Estimates, from a fitted model

Columns: ML-estimated high-frequency dielectric constant; ML-estimated Debye temperature θ_D [K]; ML-estimated enthalpy of formation [eV per atom]; ML-estimated melting point [kelvin]; ML-estimated highest phonon frequency [cm-1]
NdGaS3 | 6.8, 303, -1.67, 1399, 382
Ca2Mg2Fe12O22 | 5.3, 573, -2.04, 1690, 714
Cu1 S4 Sm2 | 7.7, 285, -1.83, 1557, 340
Cd0.82Zn0.18As2 | 11, 224, -0.11, 909, 268
Mn0.52Mg0.48Br2 | 3.6, 179, -1.49, 882, 274
S4 Sm2 Zn1 | 6.0, 276, -1.94, 1657, 349
Al0.23In0.02Ga0.7125B0.0375N | 4.8, 665, -0.91, 2070, 799
Al1 O9 Sm4 Tb1 | 3.8, 411, -3.75, 2302, 724
Mg0.975Ni0.025Se | 5.9, 363, -1.48, 1767, 216
Hg0.75Ba0.25Se | 8, 151, -0.76, 1026, 207
Bi2 Ge2 Se1 Te4 | 33, 171, -0.27, 828, 178
Ga1 Nd1 O4 Sr1 | 4.0, 460, -3.12, 1899, 659
Al2B2HgO7 | 2.7, 426, -2.65, 1430, 1387
NiO1.7Se0.3 | 4.2, 494, -1.19, 1610, 768
Cl6 Li2 Tc1 | 3.5, 231, -1.46, 689, 405
hexagonal Al1 Se1 (P-6m2, no. 187) | 6.3, 242, -0.98, 1377, 446
BMnO3 | 4.3, 631, -2.38, 1542, 1259
La2 Mn1 O2 Te2 | 6.9, 227, -2.47, 1727, 436
Ag1 Al1 B2 S5 | 5.2, 284, -0.67, 1007, 909
S8 Sn1 V4 | 13, 350, -1.00, 1527, 426
tetragonal B1 Se4 Sr1 Y1 (I4/mmm, no. 139) | 5.9, 224, -1.50, 1318, 674
H2 Se1 | 3.3, 166, -0.06, 298, 3077